Estimates, from a fitted model

# ML-estimated lattice component of the thermal conductivity [W/(m K)]; ML-estimated Debye temperature [K]; ML-estimated mean atomic volume [Å³ per atom]; ML-estimated total thermal conductivity [W/(m K)]; ML-estimated formation enthalpy [eV per atom]
CoO3 = 11 372 11.9 6.9 -0.63
TlFe0.15Ni0.85 = 1.6 192 17.9 15.1 0.10
ZrCo0.95Ir0.05Sb = 12 386 18.6 14.3 -0.80
Ir9La11Br4 = 1.9 162 26 2.13 -1.1
PbS0.8Se0.2 = 1.4 181 27 1.41 -0.50
tetragonal Cu2BeGeO4 (space group I-4, no. 82) = 4.4 452 10.4 3.42 -1.7
Lu2Co12Sb7 = 2.6 319 15.7 3.64 -0.32
Sn0.2Ba0.8Te = 1.1 168 40 0.85 -1.6
Nd0.4La0.6N0.94 = 3.8 351 18.0 2.57 -1.6
La0.89Fe4Sb6.01P6.01 = 3.8 439 18.0 3.86 -0.38
Cu2BaGeTe4 = 0.9 193 30 1.04 -0.60
CeAsS = 4.3 300 23 2.11 -1.8
AlBa3Sb3 = 0.9 182 38 0.84 -1.0
FGa2 = 3.8 264 16.7 18.6 -1.2
Ca0.94Fe4Sb9.656P2.414 = 1.9 326 21 1.87 -0.25
Ca0.2Cd6.8ZnTe8 = 2.5 162 33 1.83 -0.54